compound  symmetry  case  functional  remark  result
glassy 40.8In2O3-50.7SnO2-8.5SiO2 (mol%)  -  -  ML-r2SCAN+rVV10  a learned potential made the glass  mass density ρ_m 6.52 g/cm^3
In2Ca6N  Fm-3m, #225  (210)-oriented surface  ML-DFT-r2SCAN  -  r²SCAN adsorption energy of S -3.18 eV
Be4As2Te  I-4m2  -  ML-DFT-r2SCAN  -  ε(0) 13.5
KErMo2O8  Pbcn  -  ML-DFT-r2SCAN  -  heat of formation -2.64 eV per atom